Rough figures, taken from calculations and perturbed at random.

For the binding energy (neutral defects, energy cost of separating the pair) for a defect pair of antisite N on the B sublattice and O on the N site in h-BN (P63/mmc, No. 194), the approximate HSE value is 3.87 eV.
The binding energy (neutral defects, energy cost of separating the pair) that approximate HSE assigns to Mn on Ga's site next to interstitial Ga in wurtzite GaN (P63mc) (remark: Mn_Ga–Ga_i(+1) has rearranged away from the named sites) is about 3.53 eV.
With the approximate HSE functional, the binding energy (neutral defects, energy cost of separating the pair) for Si on C's site next to vanadium (V, which isn't a vacancy) on Si's site in 4H-SiC (P63mc) works out to about 0.9 eV.
For Se on S's site next to Ti on Mo's site in 2H-MoS2 (P63/mmc), we find the approximate HSE binding energy (neutral defects, energy cost of separating the pair) to be about 0.2 eV.
